Rough figures, taken from calculations and perturbed at random

- 3C-SiC in F-43m, silicon monovacancy next to phosphorus substituting for silicon (V_Si–P_Si): approximate hybrid DFT (HSE06) (remark: P_Si–v_Si can rearrange into a lower defect; v_Si can rearrange into a lower defect) binding energy (positive if bound) for P_Si⁺ + V_Si⁻ + e⁻ -> (P_Si–V_Si)⁻ 0.74 eV
- monoclinic HfO2 in P21/c, Si on Hf's site next to Ti on Hf's site: approximate hybrid DFT (HSE06) binding energy (positive if bound) for Si_Hf⁻ + Ti_Hf⁻ -> (Si_Hf–Ti_Hf)²⁻ -0.11 eV
- diamond cubic Si in Fd-3m, As on Si's site next to interstitial C: approximate hybrid DFT (HSE06) binding energy (positive if bound) for As_Si⁺ + C_i⁻ + e⁻ -> (As_Si–C_i)⁻ 0.52 eV
- wurtzite GaN in P63mc, F on N's site next to F on N's site: approximate hybrid DFT (HSE06) binding energy (positive if bound) for neutral pair from neutral constituents 1.3 eV
- ordered Hf0.5Zr0.5O2 in Pc, tungsten substituting for hafnium next to aluminum substituting for hafnium (W_Hf–Al_Hf), an ordered alloy: approximate hybrid DFT (HSE06) (remark: some electrons of Al_Hf–W_Hf(-4) may be the host's own; Al_Hf–W_Hf(-4) may not be converged; some electrons of W_Hf(-3) may be the host's own) binding energy (positive if bound) for Al_Hf⁻ + W_Hf³⁻ -> (Al_Hf–W_Hf)⁴⁻ -0.3 eV
- AlN, yttrium substituting for aluminum next to boron substituting for aluminum (Y_Al–B_Al): approximate hybrid DFT (HSE06) binding energy (positive if bound) for B_Al⁺ + Y_Al⁰ -> (B_Al–Y_Al)⁺ 0.86 eV
- GaAs, arsenic monovacancy next to silicon substituting for arsenic (V_As–Si_As): approximate hybrid DFT (HSE06) (remark: v_As can rearrange into a lower defect) binding energy (positive if bound) for p-type limit, EF = Ev 0.56 eV
- beta-Ga2O3 in C2/m, indium substituting for gallium next to hafnium substituting for gallium (In_Ga–Hf_Ga): approximate hybrid DFT (HSE06) binding energy (positive if bound) for EF = Ev + Eg/2 -0.3 eV
- zinc-blende SiGe in F-43m, Sb on Si's site next to a vacancy of Si, an ordered alloy: approximate hybrid DFT (HSE06) (remark: Sb_Si–v_Si(+1) can rearrange into a lower defect; Sb_Si–v_Si can rearrange into a lower defect) binding energy (positive if bound) for Sb_Si⁺ + V_Si⁰ -> (Sb_Si–V_Si)⁺ 0.73 eV
- α-quartz SiO2 in P3221, magnesium substituting for silicon next to germanium substituting for silicon (Mg_Si–Ge_Si): approximate hybrid DFT (HSE06) (remark: the host may rearrange around Mg_Si(0)) binding energy (positive if bound) for neutral pair from neutral constituents 0.25 eV
- alpha-Al2O3 in R-3c, Zn on Al's site next to Zn on Al's site: approximate hybrid DFT (HSE06) binding energy (positive if bound) for Zn_Al⁺ + Zn_Al⁺ -> (Zn_Al–Zn_Al)²⁺ 0.17 eV
- 2H-MoS2 in P63/mmc, oxygen substituting for sulfur next to oxygen substituting for sulfur (O_S–O_S): approximate hybrid DFT (HSE06) binding energy (positive if bound) for O_S⁰ + O_S⁰ -> (O_S–O_S)⁰ 0.51 eV
- monoclinic ZrO2 in P21/c, carbon substituting for oxygen next to carbon substituting for oxygen (C_O–C_O): approximate hybrid DFT (HSE06) (remark: C_O–C_O(+8) has rearranged away from the named sites; C_O–C_O(+8) may not be converged; the host may rearrange around C_O(+4); a level of C_O–C_O may be missing) binding energy (positive if bound) for C_O⁴⁺ + C_O⁴⁺ -> (C_O–C_O)⁸⁺ -0.91 eV